Machine-learning estimates for materials that may not exist:

| Compound | Space group | Theory | ΔE_H (RPBE) [eV] |
|---|---|---|---|
| Zn$_9$Ir$_2$Co (1112) | I4/mmm | ML-RPBE | -0.40 |